crystal	theory	remark	result
Ge/Si0.96875Sn0.03125 heterojunction, (001) orientation, at the in-plane lattice constant of Si0.375Ge0.625	ML-HSE06 + spin-orbit coupling	this method failed a lab check	barrier height for electrons going from Ge to Si0.96875Sn0.03125 -0.65 eV
Al0.75Ga0.25As0.375Sb0.625/Ge heterojunction, (110) orientation, at the in-plane lattice constant of Si0.03125Ge0.96875	ML-HSE06 + spin-orbit coupling	this method failed a lab check	barrier height for electrons going from Al0.75Ga0.25As0.375Sb0.625 to Ge 0.19 eV
In0.125Ga0.875As/GaAs0.4375P0.5625 heterojunction, (001) orientation, at the in-plane lattice constant of Al0.4375Ga0.5625P	ML-HSE06 + spin-orbit coupling	this method failed a lab check	barrier height for electrons going from In0.125Ga0.875As to GaAs0.4375P0.5625 0.26 eV
GaAs0.375Sb0.625/Al0.75Ga0.25As0.1875Sb0.8125 heterojunction, (001) orientation, at the in-plane lattice constant of InAs0.75P0.25	ML-HSE06 + spin-orbit coupling	this method failed a lab check	barrier height for electrons going from GaAs0.375Sb0.625 to Al0.75Ga0.25As0.1875Sb0.8125 0.70 eV
InAs0.875Sb0.125/In0.125Al0.5625Ga0.3125As0.5Sb0.5 heterojunction, (001) orientation, at the in-plane lattice constant of GaP	ML-HSE06 + spin-orbit coupling	this method failed a lab check	barrier height for electrons going from InAs0.875Sb0.125 to In0.125Al0.5625Ga0.3125As0.5Sb0.5 0.66 eV
Hg0.5Cd0.5Te/Hg0.5Mg0.5S0.25Te0.75 heterojunction, (001) orientation, at the in-plane lattice constant of CdTe	ML-HSE06 + spin-orbit coupling	this method failed a lab check	barrier height for electrons going from Hg0.5Cd0.5Te to Hg0.5Mg0.5S0.25Te0.75 0.25 eV
In0.1875Al0.375Ga0.4375As/MgS0.8125Se0.1875 heterojunction, (110) orientation, at the in-plane lattice constant of GaAs	ML-HSE06 + spin-orbit coupling	this method failed a lab check	barrier height for electrons going from In0.1875Al0.375Ga0.4375As to MgS0.8125Se0.1875 0.21 eV
GaAs0.875P0.125/Al0.25Ga0.75As0.375P0.625 heterojunction, (001) orientation, at the in-plane lattice constant of MgS	ML-HSE06 + spin-orbit coupling	this method failed a lab check	barrier height for electrons going from GaAs0.875P0.125 to Al0.25Ga0.75As0.375P0.625 0.10 eV
GaP0.25Sb0.75/Zn0.875Cd0.125S0.75Te0.25 heterojunction, (001) orientation, at the in-plane lattice constant of InP	ML-HSE06 + spin-orbit coupling	this method failed a lab check	barrier height for electrons going from GaP0.25Sb0.75 to Zn0.875Cd0.125S0.75Te0.25 -0.17 eV
GaAs/In0.4375Ga0.5625As0.6875P0.3125 on GaAs(001)	ML-HSE06 + spin-orbit coupling	this method failed a lab check	barrier height for electrons going from GaAs to In0.4375Ga0.5625As0.6875P0.3125 -0.17 eV
Al0.0625Ga0.9375Sb/In0.0625Al0.1875Ga0.75Sb on GaAs0.375Sb0.625(001)	ML-HSE06 + spin-orbit coupling	this method failed a lab check	barrier height for electrons going from Al0.0625Ga0.9375Sb to In0.0625Al0.1875Ga0.75Sb 0.03 eV
In0.8125Al0.125Ga0.0625As/In0.875Al0.125As0.6875P0.3125 on Zn0.3125Cd0.6875Se(001)	ML-HSE06 + spin-orbit coupling	this method failed a lab check	barrier height for electrons going from In0.8125Al0.125Ga0.0625As to In0.875Al0.125As0.6875P0.3125 0.14 eV
Zn0.75Mg0.25S0.5Se0.5/In0.1875Al0.75Ga0.0625P heterojunction, (001) orientation, at the in-plane lattice constant of AlAs0.0625P0.9375	ML-HSE06 + spin-orbit coupling	this method failed a lab check	barrier height for electrons going from Zn0.75Mg0.25S0.5Se0.5 to In0.1875Al0.75Ga0.0625P -0.23 eV
Al0.3125Ga0.6875As/InAs0.3125P0.6875 heterojunction, (001) orientation, at the in-plane lattice constant of Al0.25Ga0.75P	ML-HSE06 + spin-orbit coupling	this method failed a lab check	barrier height for electrons going from Al0.3125Ga0.6875As to InAs0.3125P0.6875 -0.61 eV
Al0.0625Ga0.9375As0.1875Sb0.8125/AlAs0.1875Sb0.8125 on GaAs(110)	ML-HSE06 + spin-orbit coupling	this method failed a lab check	barrier height for electrons going from Al0.0625Ga0.9375As0.1875Sb0.8125 to AlAs0.1875Sb0.8125 -0.17 eV
AlAs0.875P0.125/In0.1875Ga0.8125P heterojunction, (110) orientation, at the in-plane lattice constant of GaAs	ML-HSE06 + spin-orbit coupling	this method failed a lab check	barrier height for electrons going from AlAs0.875P0.125 to In0.1875Ga0.8125P 0.13 eV
In0.625Ga0.375As0.875Sb0.125/In0.25Al0.6875Ga0.0625As heterojunction, (001) orientation, at the in-plane lattice constant of InP	ML-HSE06 + spin-orbit coupling	this method failed a lab check	barrier height for electrons going from In0.625Ga0.375As0.875Sb0.125 to In0.25Al0.6875Ga0.0625As 0.84 eV
MgSe/AlSb heterojunction, (001) orientation, at the in-plane lattice constant of InP	ML-HSE06 + spin-orbit coupling	this method failed a lab check	barrier height for electrons going from MgSe to AlSb 0.11 eV
Zn0.5Cd0.5Te/Al0.75Ga0.25As0.0625Sb0.9375 heterojunction, (001) orientation, at the in-plane lattice constant of InAs	ML-HSE06 + spin-orbit coupling	this method failed a lab check	barrier height for electrons going from Zn0.5Cd0.5Te to Al0.75Ga0.25As0.0625Sb0.9375 0.23 eV
InAs/Cd0.8125Mg0.1875S on GaSb(001)	ML-HSE06 + spin-orbit coupling	this method failed a lab check	barrier height for electrons going from InAs to Cd0.8125Mg0.1875S 0.58 eV
Al0.375Ga0.625As0.9375P0.0625/GaAs0.5P0.5 on GaP(001)	ML-HSE06 + spin-orbit coupling	this method failed a lab check	barrier height for electrons going from Al0.375Ga0.625As0.9375P0.0625 to GaAs0.5P0.5 0.15 eV
Al0.5625Ga0.4375P/In0.5Ga0.5P heterojunction, (001) orientation, at the in-plane lattice constant of GaAs0.4375P0.5625	ML-HSE06 + spin-orbit coupling	this method failed a lab check	barrier height for electrons going from Al0.5625Ga0.4375P to In0.5Ga0.5P 0.29 eV
Si0.59375Ge0.40625/Si0.3125Ge0.6875 heterojunction, (110) orientation, at the in-plane lattice constant of Ge	ML-HSE06 + spin-orbit coupling	this method failed a lab check	barrier height for electrons going from Si0.59375Ge0.40625 to Si0.3125Ge0.6875 0.16 eV
In0.8125Ga0.1875As/Hg0.1875Cd0.8125S0.8125Te0.1875 on InP(110)	ML-HSE06 + spin-orbit coupling	this method failed a lab check	barrier height for electrons going from In0.8125Ga0.1875As to Hg0.1875Cd0.8125S0.8125Te0.1875 0.02 eV